Estimates, from a fitted model

For each compound: ML-estimated θ_D [kelvin]; ML-estimated thermal conductivity [W/(cm K)]; ML-estimated modulus of compression [GPa]
Ba$_{4}$Te$_{3}$O$_{10}$: 240, 0.0140, 45.3
YGa$_{3}$Ni: 330, 0.212, 96
ScRh$_{0.5}$Ru$_{0.5}$Ge: 360, 0.067, 149
Fe$_{0.78}$Rh$_{1.22}$: 400, 0.386, 204
Co$_{1.2}$Fe$_{0.8}$CrGa: 410, 0.057, 182
YNiSn$_{3}$: 240, 0.207, 78
Ba$_{2}$Bi(CuO$_{2}$)$_{4}$ [Cmmm, no. 65]: 310, 0.0266, 99
Zr0.867Ru0.4389Sn1.0241Sb: 270, 0.068, 104
Mn$_{3}$Co$_{3}$GeN$_{4}$: 490, 0.063, 170
HoCr$_{6}$Ga$_{6}$: 420, 0.0436, 116
LaSr$_{0.36}$Ba$_{0.64}$NiO$_{4}$: 360, 0.0330, 122
Re$_{0.98}$W$_{0.02}$: 410, 0.435, 372
Ce$_{0.05}$La$_{2.95}$Pd$_{4}$Ge$_{4}$ [Immm, no. 71]: 250, 0.065, 103
CeSn$_{2}$Zn$_{2}$: 230, 0.165, 66
CaFe$_{2}$Se$_{2}$O: 260, 0.0194, 53
Al$_{2}$(NiGe)$_{3}$: 360, 0.384, 135
Pr$_{2}$Mn$_{3}$Rb$_{9}$P$_{7}$: 180, 0.0095, 24.0
PrV$_{6}$Sb$_{6}$: 300, 0.0253, 91
La$_{3}$Co$_{4}$In$_{13}$: 240, 0.195, 75
EuNi$_{2}$Sn: 220, 0.118, 79
SrZrTaN$_{3}$: 490, 0.116, 197
Ca$_{0.9}$Ba$_{0.1}$PtSi$_{3}$: 360, 0.222, 108
La5Sc24 [I-43m]: 270, 0.082, 48.8
Fe0.28Ni0.72: 460, 1.37, 182